A fitted model's guesses for materials that may not exist.

Calculations on the (0001) surface of PtCo3B2 (P6/mmm) with ML-r2SCAN yield a surface energy of 2.18 J/m².

Calculations on SrMgV4F24 (P2/m) with ML-r2SCAN yield a hole mass of 23.4 m_e.